# Machine-learning estimates for real and hypothetical materials

Task: estimate the ML-DFT-r2SCAN result for Al₂Cd₄CuAuSe₈ (space group P1, No. 1).
Answer: static dielectric constant κ 11.7

Q: What does ML-r2SCAN+U give for Rb₂KScF₆ (space group Fm3̄m, No. 225) (remark: without LO-TO splitting)?
A: The top zone-centre optical mode is 550 cm-1.